Neural-network predictions for materials that may not exist (not first-principles results)

Within ML-r2SCAN+rVV10, the monoclinic HZO(001) [ferroelectric hafnia (100)]/trigonal silica(01-11) interface (remark: this method failed a lab check) is found to have a work of separation of 2.61 J/m². Within ML-r2SCAN, Ag3Ir3O11 (Pn-3) is found to have a formation energy of -0.49 eV/atom. Within ML-r2SCAN and r2SCAN+rVV10, cesium sodium telluride (Cs3NaTe16) (Pcc2, #27) is found to have an electronic permittivity of 11.5. iron indium antimonide (Fe4InSb12) (Im-3, #204) was studied in ML-PBEsol, where its resistivity at 300 K equals 123 μΩ cm. Within ML-r2SCAN, crystalline Zr3NbN4/amorphous zirconia (remark: a learned potential made the glass; this method failed a lab check) is found to have an effective work function of 3.48 eV. IrRu/amorphous hafnium oxide was studied in ML-r2SCAN (remark: a learned potential made the glass), where its unrelaxed work of separation equals 2.11 J/m². niobium monoxide in contact with O-terminated diamond(111) was studied in ML-r2SCAN, where its interface energy equals -6.74 J/m². Within ML-HSE06, In1 O2 Se1 Y1 (Pnma, #62) is found to have a predicted band gap of 2.37 eV. A (203)-oriented surface of Sc-Ga-Al compound ScGa6Al (P4/mmm, #123) was studied in ML-r2SCAN, where its work function equals 4.17 eV. F1 H1 Ni1 O1 (P2, #3) was studied in ML-r2SCAN+U and HSE06, where its static dielectric constant equals 5.84. A (001)-oriented surface of Nd-Ag-Al compound NdAg2Al2 (P4/nmm, #129) was studied in ML-r2SCAN, where its adsorption energy of H by r2SCAN equals -0.62 eV. Ge22 H42 (P-1, #2) was studied in ML-r2SCAN+rVV10, where its bulk modulus equals 10.6 GPa. Within ML-r2SCAN, amorphous Ge29Sb13Te36Se22 (remark: a learned potential made the glass) is found to have a static dielectric constant of 26.4. Li6V2O5(AsO4)2 (F-43m) was studied in ML-r2SCAN, where its bulk modulus equals 67 GPa. Within ML-HSE06, Sr2TiSnO6 (Fm-3m) is found to have an electronic permittivity of 4.22. lithium chloride (001) with an iridium(111) overlayer was studied in ML-r2SCAN+rVV10 (remark: this method failed a lab check), where its work of separation equals 0.47 J/m². Within ML-r2SCAN, Nb4CuIn (Cmmm) is found to have a shear modulus of 53 GPa. Rb on Ca's site in Ba2CaAl2P4 (C2/m) was studied in ML-r2SCAN+rVV10 with HSE06 band edges (remark: further charges may be stable), where its transition level above valence band (+1/0) equals 0.16 eV. Within ML-r2SCAN, Tl2PdSnF8 (P-1) is found to have an electronic permittivity of 2.90. Within ML-r2SCAN+rVV10 with HSE06 band edges, nickel monoaluminide (110)/1L bismuth oxyiodide (remark: this method failed a lab check) is found to have an electron barrier of -0.17 eV. the Fe3Al2Si4(010)/hexagonal carbon(0001) interface was studied in ML-r2SCAN+rVV10 (remark: this method failed a lab check), where its work of separation equals 0.65 J/m². A (001)-oriented surface of thulium vanadium sulfide (TmVS4) (I4_1/a, #88) was studied in ML-r2SCAN, where its surface energy equals 0.33 J/m2. A (10-11)-oriented surface of nickel gold selenide (NiAuSe2) (P6_3/mmc, #194) was studied in ML-rev-vdW-DF2, where its surface energy equals 0.60 J/m2. In0.8125Ga0.1875As0.3125P0.6875/Al0.3125Ga0.6875P0.125Sb0.875 on GaAs(110) was studied in ML-HSE06 with spin–orbit coupling (remark: this method failed a lab check), where its hole barrier from the first layer into the second equals -0.94 eV.